Values estimated by a neural network for possibly hypothetical materials:

formula; symmetry; method; hole mass [m_e]
Sr3(AsO4)2; R-3m; ML-r2SCAN; 4
C₈H₁₂O₂Cl; P2₁; ML-r2SCAN+rVV10; 11